crystal & theory & unrelaxed work of adhesion [J m⁻²] \\
\hline
monolayer Bi2Te3 on IrTe2 & ML-r2SCAN+rVV10 & 0.3 \\
Ir(111) contact to single-layer SnS & ML-r2SCAN+rVV10 & 1.9 \\
ZrTe2 contact to single-layer PtTe2 & ML-r2SCAN+rVV10 & 0.3 \\
Ru(11-20) contact to single-layer ZrSe3 & ML-r2SCAN+rVV10 & 3.9 \\
NiSi2(110) contact to single-layer α-In2Se3 (octahedral In down) & ML-r2SCAN+rVV10 & 0.7 \\
WSi2(110) contact to single-layer α-In2Se3 (octahedral In down) & ML-r2SCAN+rVV10 & 1.4 \\
Co(0001) contact to single-layer α-In2Se3 (octahedral In down) & ML-r2SCAN+rVV10 & 2.2 \\
monolayer PtS2 on VTe2 & ML-r2SCAN+rVV10 & 0.3 \\
NiTe2 contact to single-layer SnS2 & ML-r2SCAN+rVV10 & 0.3 \\
NiSi2(110) contact to single-layer MoSe2 & ML-r2SCAN+rVV10 & 0.4 \\
AuAl2(111) contact to single-layer PbI2 & ML-r2SCAN+rVV10 & 0.3 \\
HfN(100) contact to single-layer WSSe (S side down) & ML-r2SCAN+rVV10 & 1.4 \\
monolayer GaS on Pd(100) & ML-r2SCAN+rVV10 & 1.3 \\
1T-TaSe2 contact to single-layer MoTe2 & ML-r2SCAN+rVV10 & 0.3 \\
Cu(110) contact to single-layer PtS2 & ML-r2SCAN+rVV10 & 1.4 \\
HfN(100) contact to single-layer SnS & ML-r2SCAN+rVV10 & 1.9 \\